These calculated values have been blurred a little, so none is exact

Formula & Space group & System & Method & Remark & Result \\
\hline
hexagonal GaN & - & complex of N-site C and a vacant N site & approximate HSE06 & - & (+2/0) charge transition level above the VBM 1.04 eV \\
InGaZnO4 & P2/m & Zn vacancy, an ordered alloy & approximate HSE06 & the host may rearrange around v_Zn(+1); a lower state of v_Zn(+1) may be missing & (+1/-2) charge transition level above the VBM 0.94 eV \\
ferroelectric orthorhombic HfO$_{2}$ & - & complex of O-site N and Hf-site Y & approximate HSE06 & - & (0/-2) charge transition level above the VBM 1.89 eV \\
HfSiO$_{4}$ & No. 141 & Hf-site Ti & approximate HSE06 & - & (-1/-2) charge transition level above the VBM 6.08 eV \\